Machine-learning estimates, not calculations

According to surrogate HSE06, the F_Si-Pd_Si complex in diamond cubic Si (Fd-3m) has a Fermi-level-dependent binding energy at the valence band's top of 1.33 eV. At the surrogate HSE06 level, Cl on O's site next to N on O's site in α-quartz GeO2 (P3121) shows a neutral binding energy of 3.06 eV.